ML estimates (not calculations).

According to ML-DFT (r2SCAN), a neutral Cl vacancy in Eu(ClO4)3 (P63/m) (Cl-rich) has a defect formation energy of 4.0 eV. According to ML-DFT (r2SCAN), the (221) surface of Mo3Cu (Pm-3n) has an E_surf of 2.9 J/m². At the ML-r2SCAN+rVV10 level, single-layer arsenene/NiAl(110) shows a work of separation without relaxation of 1.1 J/m². According to ML-r2SCAN+rVV10, the Au(001)/V-ended V2AlC(0001) interface (remark: this method failed a lab check) has an ideal work of separation (W_sep) of 4.3 J/m². According to an ML model of the study of adsorption in HSE06 (starting from r2SCAN's structures), the Cr2 Hf7 Nb1 Si20(1 0 0) surface (P4/nmm, no. 129) has a HSE06-calculated chlorine adsorption energy ΔE_Cl of -2.1 eV. According to ML-DFT (r2SCAN), Ga2 Sc1 (Cmcm, no. 63) has an intraband plasma frequency of 4.6 eV. According to ML-DFT (r2SCAN), the GaAs(110)–CuTe interface has a specific interface energy γ_i of 0.6 J/m². According to ML-DD-RSH-CAM, the C_{N} defect in B1 F1 N2 Sr2 (Pnma, no. 62) (remark: further charges may be stable) has a (0/-) thermodynamic transition level above the valence band edge of 2.6 eV. According to ML-DFT (r2SCAN), cobalt containing dissolved antimony at 900 kelvin has a ΔG_seg at grain boundaries of -0.7 eV. At the ML-r2SCAN+rVV10 level, HfSe3(101) [P2_1/m] on a Si(100) [Fd-3m] substrate, lattice match 2 (remark: this method failed a lab check) shows a separation work of 1.2 J/m². At the ML-DFT (r2SCAN) level, As5 S1 Sc6 (C2/m, no. 12) shows an intraband plasma frequency of 3.4 eV. At the ML-hybrid DFT (HSE06) level, Ba1 Ca3 Cu2 O6 (Cm, no. 8) shows a high-frequency dielectric constant ε_∞ of 4.3. At the ML-r2SCAN+U level, Ba1 Co2 O8 V1 (P6_3mc, no. 186) (remark: without LO-TO splitting) shows a highest optical phonon frequency at Γ of 838 1/cm. At the ML-DFT (r2SCAN) level, the ZnSe(001)–Cr3Ge interface shows a specific interface energy γ_i of 1.7 J/m². At the ML-HSE06+SOC level, the junction between Ga0.6875In0.3125As and Ga0.9375Al0.0625As grown on GaAs(001) (remark: this method failed a lab check) shows a valence-band offset (In0.3125Ga0.6875As minus Al0.0625Ga0.9375As) of 0.2 eV. At the ML-r2SCAN+rVV10 level, the F2 Mo5 O14(0 1 0) surface (Cm, no. 8) shows an E_vac − E_VBM of 8.5 eV. At the ML-r2SCAN+rVV10 with HSE06 band edges level, the Si_{Al} defect in Al4 As1 Sb3 (P-43m, no. 215) (in the growth that favours it most) (remark: further charges may be stable) shows a defect formation energy at mid-gap of 0.8 eV. According to ML-r2SCAN+rVV10, Sb(0001) on SrF2(110) (fluorite structure) (remark: this method failed a lab check) has an ideal work of separation (W_sep) of 0.2 J/m². At the ML-r2SCAN with HSE06 band edges level, the Ti_{Al} defect in Al2 Ca4 O11 Si2 (C2, no. 5) (remark: further charges may be stable) shows a (0/-) thermodynamic transition level above the valence band edge of 5.7 eV. At the ML-r2SCAN+rVV10 with HSE06 band edges level, Cu(111) [Fm-3m] on top of TlInS2(0001) [P6_3/mmc] (remark: this method failed a lab check) shows an n-type SBH of 0.0 eV. According to ML-r2SCAN+rVV10, Ca4Sb2Se (Fd-3m) has a bulk modulus K of 34 GPa. According to ML-DFT (r2SCAN), Al1 As1 Ge2 O8 (Immm, no. 71) has a r2SCAN electronic dielectric constant of 4.0. According to ML-DFT (r2SCAN), Zn3Sb on amorphous ZrO2 with 4.5 O/nm² between them (remark: a learned potential made the glass) has an ideal work of separation with unrelaxed surfaces of 2.7 J/m². At the ML-DFT (r2SCAN) level, a film of TiSi3 on SiO2 (remark: a learned potential made the glass; this method failed a lab check) shows an effective work function (EWF) of 4.3 eV. According to ML-r2SCAN+rVV10, single-layer MoSi2N4/Ga(010) has a work of separation without relaxation of 0.3 J/m². At the ML-r2SCAN with HSE06's shift level, silicon magnesium oxynitride glass (Si0.81Mg0.19O1.678N0.088) (remark: a learned potential made the glass; this method failed a lab check) shows a predicted Tauc bandgap E_g of 6.4 eV. At the ML-DFT (r2SCAN) level, a film of W3Pb on Al2O3 (remark: a learned potential made the glass; this method failed a lab check) shows an effective work function (EWF) of 4.4 eV. At the ML-r2SCAN+rVV10 level, TaV3Te8 (R-3m) shows a bulk modulus K of 31 GPa. At the ML model of the study of a defect (r2SCAN, against HSE06's band edges) level, interstitial H in Sr2Al6O11 (Pnnm) (remark: further charges may be stable) shows a mid-gap defect formation energy in the most favourable chemical-potential limit of 1.2 eV. According to ML-r2SCAN+rVV10 with HSE06 band edges, single-layer MoSSe (Se side down)/Sb(0001) (remark: this method failed a lab check) has an n-type SBH of 0.5 eV. At the ML-DFT (r2SCAN) level, Ag3 Mg2 Sr1 (P4/mmm, no. 123) shows a shear modulus G of 20 GPa. At the ML-r2SCAN+rVV10 with HSE06 band edges level, Mg(0001) on CaO(001) (rock salt structure) shows an n-type SBH of 1.9 eV.